Machine-learning estimates, not calculations

Within surrogate DFT (r2SCAN), interstitial Ge diffusion in rock-salt magnesium oxide (space group Fm-3m, #225) (q = +4) is found to have a migration barrier of 2.48 eV.